Estimates, from a fitted model

Columns: ML-estimated atomic volume [Å³ per atom]; ML-estimated highest zone-centre phonon frequency [cm⁻¹]; ML-estimated elastic modulus E [GPa]
Ce2CdIn2Ni5, 17.6, 234, 110
ZnLi2H8S2O12, 9.6, 3038, 41.2
tetragonal Ga4W2Gd (I4/mmm), 17.1, 286, 192
PRh, 13.8, 440, 219
Cs2Na2Ge0.9Ti0.1O4, 18.3, 748, 46.4
Rb2BiAsWO8, 17.3, 970, 56
CuAl2Ti3Y, 17.9, 345, 136
MoNa3FS4, 22, 578, 30.1
MoCuIr, 13.8, 246, 303
Nb7H5Br2O2Ru, 13.1, 1391, 138
Al2Rh11Cs4O20F, 14.0, 740, 110
RhKCs2F6, 18.6, 536, 45.4
RbC8Br3N6, 19.8, 2264, 11.8
MgHfLi2F8, 11.0, 596, 102
CoC6N9, 14.8, 2533, 34.1
Cr2Sr3Si4, 23, 415, 94
Ti0.59Zr0.41B2, 9.2, 852, 551
Sn2Ga, 25, 161, 61
Mn2Ti3C3N2, 9.7, 757, 330
La0.2Fe0.8B2, 9.0, 919, 369
MoSiAs, 15.4, 436, 276
PbC6O2N4H5Se, 12.5, 3104, 23.3
Na2Sb2Pb2I2O11, 15.3, 732, 78
Sm2MnTe5Cl1.25Br0.75O13, 16.8, 741, 62